Surrogate-model predictions

[ML-DFT-HSE06] zinc-blende silicon carbide, Mn at an interstitial site neighboring N at an interstitial site: pairing energy (energy cost of separating the pair) for EF at the CBM = 1.82 eV
[ML-DFT-HSE06] anatase titanium dioxide [I41/amd], Al dopant on a Ti site neighboring a P dopant on an O site: pairing energy (energy cost of separating the pair) for EF at the CBM = 0.06 eV
[ML-DFT-HSE06] α-quartz GeO2 [P3121], Cu on Ge's site next to F on O's site: pairing energy (energy cost of separating the pair) for neutral defects = 5.32 eV
[surrogate DFT-HSE06] β-silicon nitride, Sc dopant on a Si site neighboring Li at an interstitial site: pairing energy (energy cost of separating the pair) for EF at the CBM = 0.07 eV
[ML-estimated DFT-HSE06] CuAu-I ordered In0.5Ga0.5As [P-4m2], In vacancy neighboring Na at an interstitial site, long-range-ordered alloy: pairing energy (energy cost of separating the pair) for EF at the VBM = 0.55 eV
[estimated DFT-HSE06] monoclinic gallium oxide, Cl at an interstitial site neighboring H at an interstitial site: pairing energy (energy cost of separating the pair) for (Cl_{i}–H_{i})[2+] from Cl_{i}[1+] + H_{i}[1+] = -0.03 eV
[ML-predicted DFT-HSE06] zircon (ZrSiO4), Ni at an interstitial site neighboring vanadium at an interstitial site: pairing energy (energy cost of separating the pair) for (Ni_{i}–vanadium_{i})[4+] from Ni_{i}[2+] + vanadium_{i}[2+] = -1.05 eV
[estimated DFT-HSE06] zinc-blende CdTe [F-43m], In on Cd's site next to interstitial vanadium (V, which isn't a vacancy): pairing energy (energy cost of separating the pair) for (In_{Cd}–vanadium_{i})[2+] from In_{Cd}[1+] + vanadium_{i}[1+] = -0.19 eV
[surrogate DFT-HSE06] wurtzite GaN [P63mc], F on N's site next to interstitial Co: pairing energy (energy cost of separating the pair) for (F_{N}–Co_{i})[1+] from F_{N}[0] + Co_{i}[1+] = 0.84 eV
[surrogate DFT-HSE06] bixbyite indium oxide [Ia-3], Be dopant on an In site neighboring a Ga dopant on an In site: pairing energy (energy cost of separating the pair) for neutral defects = 0.12 eV
[ML-predicted DFT-HSE06] α-quartz silica [P3221], Ag dopant on a Si site neighboring a P dopant on a Si site: pairing energy (energy cost of separating the pair) for (Ag_{Si}–P_{Si})[0] from Ag_{Si}[1−] + P_{Si}[1+] = 1.8 eV
[ML-predicted DFT-HSE06] wurtzite ZnO [P63mc], Li on Zn's site next to Ta on Zn's site: pairing energy (energy cost of separating the pair) for (Li_{Zn}–Ta_{Zn})[2+] from Li_{Zn}[1−] + Ta_{Zn}[3+] = 1.52 eV